Surrogate-model predictions

Ti2N(210) (P42/mnm) grown on Gd2BiO2(103) (I4/mmm); estimated r2SCAN+rVV10; work of separation 2.76 J/m²